Machine-learning estimates, not calculations

compound  space group  case  method  remark  result
monoclinic HfO2  -  nearest-neighbor pair of a Ni interstitial and a Si_Hf substitution  ML-predicted HSE06  shallow levels aren't counted  transition level for -1/-2 relative to the VBM 4.91 eV
hafnon (HfSiO4)  -  complex of a scandium atom occupying a silicon site and a Sc_Si substitution  surrogate HSE06  -  complex binding energy, Sc_Si(0) + Sc_Si(+1) → Sc_Si–Sc_Si(+1) 0.59 eV
A-type La2O3  -  Lu on La's site next to P on O's site  surrogate HSE06  shallow levels aren't counted  thermodynamic charge transition level (+7/+5) from the valence band 1.47 eV
alpha-Al2O3  -  Zn_Al substitution paired with an O interstitial  estimated HSE06  shallow levels aren't counted  ε(+2/+1) referenced to the valence band edge 0.16 eV
rhombohedral LaAlO3  -  Cl atom at an interstitial site beside Sr in place of one La atom  ML-estimated HSE06  shallow levels aren't counted  +2/+1 ionization level above the VBM 0.2 eV
bixbyite In2O3  Ia-3  C_In-O_i complex  ML-predicted HSE06  shallow levels aren't counted  +1/-1 thermodynamic level below the CBM 0.55 eV
zircon, ZrSiO4  -  As_Zr-Zn_Zr complex  estimated HSE06  -  binding energy (Fermi level at the valence band's top) 0.08 eV
bixbyite Sc2O3  -  1NN complex of the Sc-on-O substitution with Ga occupying one Sc site  ML-estimated HSE06  shallow levels aren't counted  +5/+3 ionization level above the VBM 1.99 eV
diamond cubic Si  -  K on the Si sublattice and the Co interstitial side by side  estimated HSE06  -  binding energy evaluated at mid-gap 1.15 eV
monoclinic ZrO2  -  Cu_Zr-N_O complex  ML-predicted HSE06  -  binding energy (positive if they attract) (Cu_Zr(-1) + N_O(+4) → Cu_Zr–N_O(+3)) 3.16 eV
beta-SiC  -  Ge_Si-O_C complex  ML-predicted HSE06  -  binding energy of the +1 complex 0.26 eV
wurtzite AlN  -  complex of a single As atom replacing N and a vacancy left by a missing Al atom at nearest-neighbour separation  ML-predicted HSE06  -  binding energy (positive if they attract) (Fermi level at the conduction band's bottom) 1.55 eV
HfZrO4  Pc  O_i defect next to B substituting for Zr, an ordered alloy  ML-estimated HSE06  shallow levels aren't counted  ε(+2/+1) above the valence band maximum 0.81 eV
alpha-quartz SiO2  P3221  As at an O site paired with B replacing a Si atom  estimated HSE06  -  energy gain upon As_O(+3) + B_Si(+1) → As_O–B_Si(+4) 4.95 eV
Ag  -  Cl_Ag-V_Ag pair, fcc  estimated r2SCAN  -  migration barrier 0.54 eV
MgO  Fm-3m  Cu_i interstitial beside nitrogen substituting for oxygen  ML-estimated HSE06  shallow levels aren't counted  position of the +2/+1 level above the VBM 1.15 eV
diamond (C)  -  interstitial F next to vanadium on a lattice site  surrogate HSE06  -  pair binding energy (positive means attraction) for neutral defects 4.67 eV
β-Ga2O3  -  1NN complex of a single Sn atom replacing Ga with Mo at a site normally held by Ga  estimated HSE06  shallow levels aren't counted  E(+3/+2) − E_VBM 1.71 eV
wurtzite GaN  P63mc  B_Ga-Cu_i pair  ML-HSE06  shallow levels aren't counted  +2/+1 level, VBM-referenced 0.81 eV
GaAs  F-43m  Ta_Ga-V_Ga pair, q = -1, zinc-blende  estimated r2SCAN  -  migration barrier 1.98 eV
β-Si3N4  -  nearest-neighbour pair of a vacancy on the N sublattice and Sb at a site normally held by Si  ML-HSE06  -  binding energy with pair and constituents neutral 4.6 eV
anatase TiO2  I41/amd  Cu interstitial beside Mg replacing a Ti atom  estimated HSE06  shallow levels aren't counted  0/-1 thermodynamic level (from VBM) 2.37 eV
cubic GaSb  -  first-neighbour pair formed by the Ga-on-Sb substitution and Y at a site normally held by Ga  estimated HSE06  -  binding energy evaluated at the conduction band's bottom 0.19 eV
BN  F-43m  H_i defect directly beside Cl substituting for N  surrogate HSE06  shallow levels aren't counted  thermodynamic charge transition level (+3/+1) from the valence band 1.87 eV
zinc-blende SiGe  F-43m  Sn_Si-N_i complex, an ordered alloy  estimated HSE06  -  charge-neutral pair binding energy 0.12 eV